Rough figures, taken from calculations and perturbed at random

| Crystal | Symmetry | System | Method | Remark | Result |
|---|---|---|---|---|---|
| monoclinic HfO2 | P21/c | N_O-Ta_Hf complex | approximate HSE06 | - | binding energy associated with N_O(-1) + Ta_Hf(-1) → N_O–Ta_Hf(-2) 0.1 eV |
| wurtzite GaN | P63mc | complex of phosphorus substituting for nitrogen and a Be_i interstitial | approximate HSE06 | the host may rearrange around P_N–Be_i(0) | neutral binding energy 0.56 eV |
| zinc-blende AlAs | - | Te substituting for As as a nearest neighbour of the Al vacancy | approximate HSE06 | v_Al can rearrange into a lower defect | pair binding energy (Te_As(+1) + v_Al(-2) → Te_As–v_Al(-1)) 1.53 eV |
| Hf0.5Zr0.5O2 in hafnia's polar orthorhombic form, with Hf and Zr in alternate (001) planes | - | single H interstitial in the first coordination shell of the Zr vacancy | approximate HSE06 | v_Zr–H_i(-5) may not be converged | ε(-3/-5) measured down from the conduction band edge 0.35 eV |
| cubic Sc2O3 | Ia-3 | substitutional Al on the Sc site next to a vacancy left by a missing Sc atom | approximate HSE06 | - | binding energy with the Fermi level at mid-gap -0.24 eV |
| zinc-blende ZnTe | - | Cl on Te's site next to a vacancy of Zn | approximate HSE06 | - | pair binding energy at total charge +1 0.71 eV |
| TiO2 | P42/mnm | vacancy-mediated Hf_Ti (V_Ti partner) with charge -4, rutile | approximate r2SCAN | - | diffusion barrier (along [0 0 1]) 1.96 eV |
| low quartz (SiO2) | - | B_Si-H_i pair | approximate HSE06 | - | transition level for +1/0 relative to the VBM 0.26 eV |